These calculated values have been blurred a little, so none is exact

Crystal & Symmetry & System & Functional & Remark & Result \\
\hline
cubic Sc2O3 & Ia-3 & Sc vacancy & approximate DFT-HSE06 & - & E(3-/0) - E$_{VBM}$ 1.96 eV \\
cubic BN & F$\bar{4}$3m, #216 & Be–vacancy complex (Be$_\text{B}$–V$_\text{N}$) & approximate DFT-HSE06 & - & E(-/0) - E$_{VBM}$ 5.23 eV \\
sinoite (N$_2$OSi$_2$) & - & B–vacancy complex (B$_\text{Si}$–V$_\text{N}$) & approximate DFT-HSE06 & B_Si–v_N can rearrange into a lower defect & E(2-/0) - E$_{VBM}$ 5.16 eV \\
tetragonal HfO$_4$Si & I4$_1$/amd, #141 & La–N complex (La$_\text{Hf}$–N$_\text{O}$) & approximate DFT-HSE06 & - & E(-/0) - E$_{VBM}$ 2.21 eV \\